# A fitted model's guesses for real and hypothetical materials (not first-principles results)

[ML-r²SCAN] (10-2)-oriented Y6Pt2Ta surface (P2_1/c): work function = 3.13 eV
[ML-r2SCAN+rVV10] (101)-oriented MoSb2Se surface (P-1): work function = 4.53 eV
[ML-DFT-LDA] Sc2TiCoC3 (P4/mmm), (102) surface: work function = 4.01 eV
[ML-r²SCAN] (0001)-oriented Sr3Ti2Ag2Ir surface (R-3m): work function = 2.52 eV